These calculated values have been blurred a little, so none is exact

- ordered Hf0.5Zr0.5O2 (space group Pc, monoclinic), W–Y defect pair (W_Hf–Y_Hf), an ordered alloy: approximate DFT-HSE06 (remark: some electrons of W_Hf–Y_Hf(-5) may be the host's own; W_Hf–Y_Hf(-5) may not be converged; some electrons of W_Hf(-4) may be the host's own) Eb (positive means attraction) for (W_Hf-Y_Hf)⁻⁵ from W_Hf⁻⁴ + Y_Hf⁻¹ 0.05 eV
- monoclinic HfO2 (space group P2_1/c, monoclinic), La–F defect pair (La_Hf–F_i): approximate DFT-HSE06 (remark: the host may rearrange around La_Hf–F_i(0); the host may rearrange around F_i(0); F_i can rearrange into a lower defect) Eb (positive means attraction) for neutral pair from neutral constituents 2.63 eV
- 4H-SiC, vanadium incorporated on the Si sublattice: approximate DFT-HSE06 (0/-1) defect level above the top of the valence band 2.06 eV
- ZrO2 (space group P4_2/nmc, tetragonal), B_i migration, tetragonal, q=+3: approximate DFT-r2SCAN (remark: With this defect the whole of the smaller supercell can distort from the tetragonal structure, and fall in r2SCAN by 0.2 eV) migration barrier in the (0 0 1) plane 1.22 eV
- AlN, Si–Zr defect pair (Si_Al–Zr_Al): approximate DFT-HSE06 Eb (positive means attraction) for (Si_Al-Zr_Al)⁺¹ from Si_Al⁺¹ + Zr_Al⁰ 0.52 eV
- α-quartz SiO2 (space group P3_221, trigonal), F–S defect pair (F_O–S_O): approximate DFT-HSE06 (remark: the host may rearrange around F_O–S_O(+2)) Eb (positive means attraction) for (F_O-S_O)⁺² from F_O⁺¹ + S_O⁺¹ -0.87 eV
- θ-Al2O3, Ga incorporated on the Al sublattice: approximate DFT-HSE06 (remark: at or just beyond a band edge in HSE06) (0/-1) defect level below the bottom of the conduction band 0.06 eV
- rutile GeO2 (space group P4_2/mnm, tetragonal), N–N defect pair (N_O–N_O): approximate DFT-HSE06 Eb (positive means attraction) for (N_O-N_O)⁻² from N_O⁻¹ + N_O⁻¹ 0.18 eV
- ZnO, Al–N defect pair (Al_Zn–N_O): approximate DFT-HSE06 Eb (positive means attraction) for Fermi energy at mid-gap 0.38 eV
- bixbyite Sc2O3, Al–N defect pair (Al_Sc–N_O): approximate DFT-HSE06 (remark: Al_Sc–N_O(+5) can rearrange into a lower defect; the host may rearrange around Al_Sc–N_O(+5)) Eb (positive means attraction) for (Al_Sc-N_O)⁺⁵ from Al_Sc⁺¹ + N_O⁺⁴ 0.77 eV
- ordered In0.5Ga0.5As (space group P-4m2, tetragonal), Cr_i migration, ordered zinc-blende, q=+1, unpaired electrons: 5: approximate DFT-HSE06 migration barrier in the (0 0 1) plane 0.02 eV
- beta-Ga2O3 (space group C2/m, monoclinic), Mg–Zn defect pair (Mg_Ga–Zn_Ga): approximate DFT-HSE06 (0/-1) defect level above the top of the valence band 0.66 eV
- c-In2O3, Mo–Zn defect pair (Mo_In–Zn_In): approximate DFT-HSE06 Eb (positive means attraction) for neutral pair from neutral constituents 2.92 eV
- Si, As–O defect pair (As_Si–O_i): approximate DFT-HSE06 Eb (positive means attraction) for Fermi energy at mid-gap 0.01 eV
- InP, Ti_i migration, q=+4: approximate DFT-r2SCAN Em (3D) 1.87 eV
- YOF (space group R-3m, rhombohedral), interstitial vanadium diffusion, rhombohedral, q=+2, unpaired electrons: 3: approximate DFT-HSE06 (remark: r2SCAN's barrier changed by +0.32 eV from the smaller supercell to the larger, so it may not be converged in the cell's size; In r2SCAN the search met a form with two or more host atoms on other elements' sites, 3.3 eV under the path's top) Em (3D) 4.1 eV
- MgO, Li–Na defect pair (Li_Mg–Na_Mg): approximate DFT-HSE06 (-1/-2) defect level below the bottom of the conduction band 5.7 eV
- InGaZnO4 (space group P2/m, monoclinic), Li–H defect pair (Li_Zn–H_i), an ordered alloy: approximate DFT-HSE06 Eb (positive means attraction) for (Li_Zn-H_i)⁰ from Li_Zn⁻¹ + H_i⁺¹ 0.99 eV
- GaAs, Ga–In defect pair (Ga_As–In_Ga): approximate DFT-HSE06 (+1/0) defect level above the top of the valence band 0.13 eV
- hexagonal La2O3 (space group P-3m1), Hf on La's site next to interstitial O: approximate DFT-HSE06 (remark: the host may rearrange around Hf_La–O_i(-3)) (-1/-3) defect level above the top of the valence band 4.67 eV
- beta-Si3N4, P–P defect pair (P_Si–P_Si): approximate DFT-HSE06 (remark: some electrons of P_Si–P_Si(-4) may be the host's own; P_Si–P_Si(-4) may not be converged) (-2/-4) defect level above the top of the valence band 5.55 eV
- GaN, Cd–Li defect pair (Cd_Ga–Li_i): approximate DFT-HSE06 Eb (positive means attraction) for Fermi energy at the valence band edge 0.31 eV
- molybdenite (MoS2) (space group P6_3/mmc, hexagonal), molybdenum–sulfur divacancy (Va_Mo–Va_S): approximate DFT-HSE06 Eb (positive means attraction) for neutral pair from neutral constituents 2.36 eV
- ZrSiO4 (space group I4_1/amd, tetragonal), H_i migration, zircon-type, q=-1: approximate DFT-r2SCAN Em (3D) 0.48 eV